Estimates, from a fitted model

Table 1. Selected properties of AgPSe₂. ML-estimated lattice thermal conductivity: 0.78 W/(m K)
Typical value at room temperature, ML-estimated lattice thermal conductivity of LuNiAs: 9.3 W/mK